These calculated values have been blurred a little, so none is exact

We ran approximate HSE06 on substitutional W on the Hf site immediately neighbouring a single Ca atom replacing Hf in monoclinic HfO2 (P21/c) and found that its pair binding energy at total charge 0 is 1.28 eV.